# Estimates from a network trained on simulations for real and hypothetical materials (not simulated directly)

orthorhombic Y2AlSn2 [Immm], (1 0 1) face by ML-r²SCAN → work function 3.8 eV
monoclinic Mn2O3(OH)2 [C2/m] by ML-r2SCAN+U+rVV10 → hole mass 2.9 m_e